Approximate values from a learned model for known or invented materials (not simulated directly).

Ag2BaSnSe4 (100) on Sr3SiO (100) by ML-r2SCAN+rVV10 (remark: this method failed a lab check) => work of separation 1.2 J m⁻²
Al4Si33C36 [P3m1], (11-20) surface by ML-r2SCAN meta-GGA => ionization energy 5.3 eV
Na$_3$Sc$_4$LiSe$_6$S$_2$ [P3m1] by ML-HSE06 hybrid DFT => predicted VBM–CBM gap 2.0 eV
Sc$_2$SiBSe [P6$_3$/mmc] by ML-HSE06 hybrid DFT => predicted VBM–CBM gap 0.0 eV
CaTiO$_3$(010)/SrTiO$_3$(110) interface by ML-r2SCAN+rVV10 (remark: this method failed a lab check) => work of separation 1.8 J m⁻²
NbC(100)/In$_2$O$_3$(100) interface by ML-r2SCAN+rVV10 (remark: this method failed a lab check) => work of separation 1.6 J m⁻²
Cu$_3$MoSn$_4$ [Pmn2$_1$] by ML-r2SCAN meta-GGA => intraband plasma frequency 3.1 eV
Ge0.56Ti0.28Al0.16O1.92 glass by ML-r2SCAN+rVV10 (remark: a learned potential made the glass) => formation energy per atom -2.4 eV/atom
CaLa$_{14}$SbN$_{11}$ [P4/mmm], neutral point defect $\mathrm{Vac_{N}}$, in the nitrogen-rich limit by ML-r2SCAN meta-GGA => formation energy E$_f$ 3.3 eV
Ti$_2$Cu$_3$/CdZnTe$_2$(001) metal-semiconductor junction by ML-r2SCAN meta-GGA => interface energy 0.2 J m⁻²
In$_8$SbAs$_7$ [F$\bar{4}$3m], interstitial indium ($\mathrm{In_{i}}$) diffusion, ion charge: 3, path: the easiest by ML-r2SCAN on a learned potential's paths => migration energy ΔE$_m$ 0.7 eV
monolayer SnO on Co(10-10) by ML-r2SCAN+rVV10 with HSE06 band edges (remark: this method failed a lab check) => n-type Schottky barrier 1.8 eV
single-layer MoSi$_2$N$_4$ contacted by RuAl(110) by ML-r2SCAN+rVV10 with HSE06 band edges (remark: this method failed a lab check) => n-type Schottky barrier 0.6 eV
Mg$_2$P$_2$As$_6$ [R$\bar{3}$] by ML-r2SCAN+rVV10 => electron band mass 0.5 m₀
Sc(TeO$_3$)F [P2$_1$/m], (012) surface plane by ML-r2SCAN+rVV10 => specific surface energy 0.7 J m⁻²
Mo$_3$Os/3C-SiC(110) metal-semiconductor junction by ML-r2SCAN with HSE06 band edges (remark: this method failed a lab check) => n-type Schottky barrier 0.5 eV
single-layer antimonene contacted by Au(110) by ML-r2SCAN+rVV10 with HSE06 band edges (remark: this method failed a lab check) => n-type Schottky barrier 0.7 eV
MgMn$_3$Al$_{20}$Ru$_4$F$_{12}$ [Pmmm] by ML-r2SCAN meta-GGA => bulk modulus 82 GPa
CsRb$_7$B$_8$H$_{32}$ [Cmce] by ML-r2SCAN meta-GGA => electron band mass 1.1 m₀
CdBeGe2N4 [I-4], (110) surface by ML-r2SCAN meta-GGA => specific surface energy 1.7 J m⁻²
amorphous Si77Ca23 oxynitride with 29% N by ML-r2SCAN meta-GGA (remark: a learned potential made the glass) => static dielectric constant 8
kesterite Ag$_2$ZnGeSe$_4$, point defect $\mathrm{Se_{Ge}}$ by ML-HSE06 hybrid DFT (remark: further charges may be stable) => E(1+/0) - E$_{VBM}$ 0.4 eV
Li$_3$BiO$_4$ [Pmn2$_1$] by ML-r2SCAN meta-GGA => ε$_s$ 8
Co$_2$AuZn$_3$ [Cmmm] by ML-r2SCAN meta-GGA => predicted VBM–CBM gap 0.0 eV